Estimates, from a fitted model

# ML-estimated bulk modulus [GPa]; ML-estimated thermal conductivity [W/(cm K)]; ML-estimated modulus of rigidity [GPa]
Li15Be2Si5As13 is 44.5, 0.028, 29
Ca2Sb2MoO9 is 77, 0.020, 37
ZnHf$_{3}$B$_{2}$ is 161, 0.24, 110
CuNb$_{2}$Ti$_{3}$O$_{10}$ is 177, 0.020, 74
Os$_{2}$N is 387, 0.39, 150
Ni0.75Cu0.25S is 102, 0.079, 34
CrC$_{6}$S$_{6}$ is 13.6, 0.037, 6.9
GaSeCl$_{7}$ is 8.9, 0.010, 5.2